Task: estimate the ML-r²SCAN result for orthorhombic RbLiPr2O4 (Cmcm, #63).
Answer: energy spacing of the two uppermost valence bands 0.00 eV